Estimated by a model fitted to DFT

wurtzite GaN (P63mc), Hf on Ga's site next to P on N's site | surrogate HSE06 | association energy for neutral pair from neutral constituents (positive if bound): -0.22 eV